Surrogate-model predictions for possibly hypothetical materials

Within ML-r2SCAN, Sc₃Ru₂Ir (space group P3̄m1) is found to have a solar absorptance αs (opaque) of 41 %.
Within ML-r2SCAN, YGaO₃ (space group Pnma) is found to have a vibrational Helmholtz free energy at 100 K of 63 meV atom⁻¹.
C6H13O3NiSe (space group I4/m) was studied in ML-r2SCAN, where its r2SCAN band gap without spin-orbit coupling equals 1.8 eV.
Within ML-HSE06 + spin-orbit coupling, In0.75Al0.0625Ga0.1875As0.6875P0.3125/In0.0625Ga0.9375As0.6875Sb0.3125 on InP(001) is found to have an estimated bandgap of the second layer of 0.58 eV.
Within ML-r2SCAN, Pd₂Cu₇ (space group P3̄1m) is found to have a minimum unscreened plasma energy over polarizations of 6.6 eV.
Pr₃SmCo₁₂O₂₄ (space group Pm) (300 K) was studied in ML-r2SCAN+U, where its frequency at 90% cumulative lattice thermal conductivity equals 227 cm⁻¹.
Cu₆ZnSn (space group P4/mmm) was studied in ML-r2SCAN, where its elastic modulus (E) equals 114 GPa.
Within ML-r2SCAN, ScTi4Mn2 (space group R-3m) is found to have an interband part of Im ε(ω) at a photon energy of 0.5 eV of 59.
Within ML-r2SCAN, copper diarsenate (space group C2/c) (300 K) is found to have a lattice part of the thermal conductivity along c of 1.9 W/mK.
zinc metasilicate (space group Pbca) was studied in ML-HSE06, where its index of refraction equals 1.7.
La₂RuIn₃ (space group P6₃/mmc) was studied in ML-r2SCAN, where its interband part of Im ε(ω) at a photon energy of 2 eV equals 24.
Within ML-r2SCAN, AgCr₅Te₈ (space group F4̄3m) is found to have a volume scaling exponent of the magnetic moment of 0.5.
Within ML-r2SCAN, RhZr₃Ag₆ (space group R3̄m) is found to have an elastic modulus (E) of 104 GPa.
Within ML-r2SCAN, W₃Au₂Mn (space group P4/mmm) is found to have a saturation magnetic polarisation Js of 0.00 T.
Sr₄Ta₄O₁₁ (space group C2/m) was studied in ML-HSE06, where its estimated Eg^SOC equals 0.1 eV.
SrPd₂In₃ (space group Cmcm) was studied in ML-r2SCAN, where its R_min at the reflectivity dip equals 50 %.